A machine-learned model estimated all of the following values to approximate the stated functional; they are not calculations or measurements. Some random noise has been added.

With exchange and correlation described by surrogate r2SCAN+rVV10, the relaxed separation energy per unit area for Al(001) deposited over Cl at an areal density of 7.3 nm^-2 on TiO2(110) (rutile structure) (remark: this method failed a lab check: a work of adhesion's change between two substrates) is about 1.09 J/m².
Our surrogate HSE06 estimate of the neutral-pair binding energy for a defect pair in In0.5Ga0.5As, with In and Ga in alternate (001) planes (the real alloy is mostly random) with Ca on the Ga sublattice next to the Ta interstitial is 1.1 eV.
Here the interfacial work of separation for Ag(111) on B-ended TiB2(0001) (aluminium diboride structure) with 3.6e14 atoms/cm² of O between them (remark: not checked against measurements) is given by surrogate r2SCAN as about 1.4 J/m².
Based on surrogate HSE06, the complex binding energy (sum of the two neutral formation energies minus that of the neutral pair) for the Hf-on-Si substitution paired with one Zr atom in place of a host Ge atom at nearest-neighbour distance in SiGe (F-43m) is estimated at 2.0 eV.
Q: What is the surrogate HSE06 pair binding strength (energy by which the neutral pair lies below its separate neutral constituents) for Se occupying one C site immediately neighbouring one Fe atom in place of a host Si atom in 3C-SiC? A: 3.0 eV.
Using surrogate HSE06, we find that the neutral-interstitial binding energy for the complex formed when interstitial N joins a vacant site bordered by four Ga in substitutional positions in Si (Fd-3m) is 3.4 eV.
We consider the first-neighbour pair formed by an interstitial Cr atom and a single Na interstitial in tetragonal SrTiO3, for which the surrogate HSE06 pair binding energy (energy of the isolated neutral defects minus that of the neutral pair) is about 0.49 eV.
If you need the pairing energy (isolated neutral defects minus neutral pair, positive if bound) for one W atom in place of a host Si atom and Sr on the Ge sublattice on neighbouring sites in SiGe, ordered as zinc blende (the real alloy is random), surrogate HSE06 gives 2.4 eV.
Surrogate HSE06 puts the neutral complex binding energy for the 1NN complex of the Li_i defect with C at an interstitial site in rutile SnO2 at 0.78 eV.
The surrogate HSE06 functional places the binding energy (energy released when two neutral defects form a neutral pair) for the nearest-neighbour configuration of B at an interstitial site and Pd at a site normally held by Ge in SiGe at 3.25 eV.
Surrogate HSE06 puts the incremental binding energy (separate cluster and interstitial minus the combined complex, all neutral) for the defect in silicon made by adding one Li atom in an interstitial position to the vacancy-centred B4V cluster at 2.0 eV.
At the surrogate HSE06 level, the attachment energy (one extra neutral interstitial joining a neutral cluster, positive if bound) for Fe at an interstitial site bound to a vacancy whose nearest neighbours include four As in Si is 1.6 eV.
If you need the relaxed separation work for In(101) deposited over C at 5.8 atoms per nm² on sinoite-type Si2N2O(010) (remark: this method failed its lab check), surrogate r2SCAN+rVV10 gives 0.46 J/m2.
Within surrogate HSE06, the pair binding energy (energy of the isolated neutral defects minus that of the neutral pair) for the nearest-neighbour configuration of a single Li interstitial and W at a site normally held by Ga in Ga2O3 comes to -0.2 eV.
